Predictions of a model fitted to DFT for materials that may not exist

Within ML-PBEsol, Li3PaTl2Te8 in Imm2 is found to have a ρ(300 K) of 69 μΩ cm.

Within ML-r²SCAN+rVV10, the VCu3NaS4(10-14) surface in R-3m, #166 is found to have a WF of 4.8 eV.

Ge4Si5O18 in P21/c, #14 was studied in ML-r2SCAN, where its estimated bandgap equals 4.6 eV.

ScTlS2 in R-3m, #166 was studied in ML-r2SCAN, where its valence-band hole effective mass equals 0.3 m0.

Within ML-r2SCAN, crystalline NbHf on amorphous Al2O3 (remark: a learned potential made the glass; this method failed a lab check) is found to have a WF_eff of 3.7 eV.

Within ML-HSE06, BaCdC2N4 in R-3m, #166 is found to have an estimated bandgap of 3.9 eV.

Ru5Mg in P63/mcm, #193 was studied in ML-r2SCAN, where its estimated bandgap equals 0.0 eV.

Within ML-HSE06, the oxygen vacancy (V_O) in Ta2SrO6 in C2/m, #12 (remark: further charges may be stable) is found to have an E(+1/0) - E_VBM of 4.2 eV.

Fm-3m DyH2(111) on R-3 Pd20Te7(01-12) was studied in ML-r²SCAN+rVV10 (remark: this method failed a lab check), where its ideal work of separation (W_sep) equals 2.2 J m⁻².

Rubidium vacancy (Vac_Rb) diffusion in Ti2VRbO6 in C2/c, #15 (ion charge: 1, path: the easiest) was studied in ML-r²SCAN+U on a learned potential's paths, where its migration energy ΔEm equals 1.3 eV.

Sn2Ag3PdY3 in P4/mmm, #123 was studied in ML-r2SCAN, where its ρ(300 K) equals 31 μΩ cm.

Within ML-r²SCAN+rVV10, the Co2Sc2Ge(20-1) surface in C2/c, #15 is found to have a WF of 3.8 eV.